Sr2Ti2Cd (P-6), (10-10) surface plane by ML-r2SCAN -> surface energy per unit area 0.57 J m⁻²
MnP2 (Pnnm), (110) surface by ML-r2SCAN -> surface energy per unit area 1.29 J m⁻²
AgSb5Ta4O18 (Pmc2_1), (010) surface plane by ML-r2SCAN -> surface energy per unit area 0.78 J m⁻²
Ti3Hf2O4N3 (P6_3mc), (10-10) surface plane by ML-r2SCAN -> surface energy per unit area 1.60 J m⁻²